Surrogate-model predictions

Q: What does estimated r2SCAN+rVV10 give for orthorhombic YCrO<sub>3</sub>(001) on tetragonal Si<sub>3</sub>Ge(110) [diamond structure (100)]?
A: The work of separation W<sub>sep</sub> is 1.65 J m⁻².

Task: estimate the estimated r2SCAN+rVV10 result for hexagonal close-packed Os(0001) on body-centered cubic Na(100).
Answer: work of separation W<sub>sep</sub> 1.72 J m⁻²

Task: estimate the estimated r2SCAN+rVV10 result for cubic ScAs(100) on cubic BaNbO<sub>3</sub>(100).
Answer: work of separation W<sub>sep</sub> 1.18 J m⁻²

Task: estimate the estimated r2SCAN+rVV10 result for marcasite-type NiSb<sub>2</sub>(010) on tetragonal ZrS(001).
Answer: work of separation W<sub>sep</sub> 0.59 J m⁻²

Q: What does estimated r2SCAN+rVV10 give for Pnma TiB(001) on R-3c Ti2O3(0001)?
A: The work of separation W<sub>sep</sub> is 3.05 J m⁻².

Q: What does estimated r2SCAN+rVV10 give for cubic TiN(100) on tetragonal Pt<sub>2</sub>Si(101)?
A: The work of separation W<sub>sep</sub> is 1.82 J m⁻².

Task: estimate the estimated r2SCAN+rVV10 result for Cmcm ZrSi2(021) on Fm-3m Xe(100) (remark: this method failed a lab check: work of separation).
Answer: work of separation W<sub>sep</sub> 0.18 J m⁻²

Task: estimate the estimated r2SCAN+rVV10 result for tetragonal TiAl(101) on trigonal Se(10-10) (remark: this method failed a lab check: work of separation).
Answer: work of separation W<sub>sep</sub> 3.04 J m⁻²

Task: estimate the estimated r2SCAN+rVV10 result for cubic ZrMo<sub>2</sub>(111) on cubic LaH<sub>2</sub>(111).
Answer: work of separation W<sub>sep</sub> 2.45 J m⁻²

Task: estimate the estimated r2SCAN+rVV10 result for MAX-phase Zr<sub>2</sub>InN(10-10) on orthorhombic NiGe(001).
Answer: work of separation W<sub>sep</sub> 1.86 J m⁻²

Q: What does estimated r2SCAN+rVV10 give for cubic Nb<sub>3</sub>Pt(110) on cubic MgPd(110)?
A: The work of separation W<sub>sep</sub> is 3.16 J m⁻².

Task: estimate the estimated r2SCAN+rVV10 result for monoclinic TaS<sub>3</sub>(10-1) on orthorhombic Ag<sub>3</sub>PS<sub>4</sub>(010) (remark: this method failed a lab check: work of separation).
Answer: work of separation W<sub>sep</sub> 0.3 J m⁻²

Task: estimate the estimated r2SCAN+rVV10 result for orthorhombic Ag<sub>3</sub>PS<sub>4</sub>(100) on cubic InSb(100).
Answer: work of separation W<sub>sep</sub> 0.94 J m⁻²

Q: What does estimated r2SCAN+rVV10 give for calcium ferrite-type SrIn<sub>2</sub>O<sub>4</sub>(100) on hexagonal InGaO<sub>3</sub>(0001)?
A: The work of separation W<sub>sep</sub> is 2.28 J m⁻².

Q: What does estimated r2SCAN+rVV10 give for orthorhombic IrSi(011) on wurtzite-derived Mg<sub>2</sub>PN<sub>3</sub>(100) (remark: this method failed a lab check: work of separation)?
A: The work of separation W<sub>sep</sub> is 1.93 J m⁻².

Q: What does estimated r2SCAN+rVV10 give for body-centered cubic V(100) on rhombohedral MoB<sub>2</sub>(01-12)?
A: The work of separation W<sub>sep</sub> is 5.3 J m⁻².

Task: estimate the estimated r2SCAN+rVV10 result for cubic Fe(110) on cubic YH<sub>2</sub>(111).
Answer: work of separation W<sub>sep</sub> 2.49 J m⁻²

Q: What does estimated r2SCAN+rVV10 give for hexagonal Hf<sub>5</sub>Si<sub>3</sub>(10-11) on tetragonal Bi<sub>2</sub>O<sub>2</sub>Se(103) (remark: this method failed a lab check: work of separation)?
A: The work of separation W<sub>sep</sub> is 2.45 J m⁻².

Q: What does estimated r2SCAN+rVV10 give for P6/mmm CoSn(10-10) on Fm-3m Rh2P(111)?
A: The work of separation W<sub>sep</sub> is 2.75 J m⁻².

Task: estimate the estimated r2SCAN+rVV10 result for Pm-3m PdCu3(110) on R-3c LaAlO3(10-14) (remark: this method failed a lab check: work of separation).
Answer: work of separation W<sub>sep</sub> 1.53 J m⁻²

Task: estimate the estimated r2SCAN+rVV10 result for hexagonal Zr<sub>5</sub>Si<sub>3</sub>(10-10) on orthorhombic perovskite NdGaO<sub>3</sub>(100) (remark: this method failed a lab check: work of separation).
Answer: work of separation W<sub>sep</sub> 3 J m⁻²

Q: What does estimated r2SCAN+rVV10 give for cubic Mo<sub>3</sub>Si(110) on orthorhombic KAs(001) (remark: this method failed a lab check: work of separation)?
A: The work of separation W<sub>sep</sub> is 0.83 J m⁻².

Task: estimate the estimated r2SCAN+rVV10 result for hexagonal NiSb(10-10) on orthorhombic Cu<sub>2</sub>GeTe<sub>3</sub>(121).
Answer: work of separation W<sub>sep</sub> 0.76 J m⁻²

Q: What does estimated r2SCAN+rVV10 give for hexagonal NbB<sub>2</sub>(0001) on orthorhombic Ti<sub>3</sub>B<sub>4</sub>(001)?
A: The work of separation W<sub>sep</sub> is 4.26 J m⁻².